ML estimates for possibly hypothetical materials (not calculations):

non-crystalline Ge59Te24Se17 (at.%) by ML-r2SCAN+rVV10 (remark: a learned potential made the glass) → E 38.2 GPa
non-crystalline (Al2O3)0.299(SiO2)0.442(HfO2)0.26 by ML-r2SCAN+rVV10 (remark: a learned potential made the glass) → E 111 GPa
non-crystalline W63Co33Te4 (at.%) by ML-r2SCAN (remark: a learned potential made the glass; the modulus is about 15% above a fully relaxed glass's) → E 189 GPa
non-crystalline Zr13Ge14As26S47 (at.%) by ML-r2SCAN+rVV10 (remark: a learned potential made the glass) → E 29.4 GPa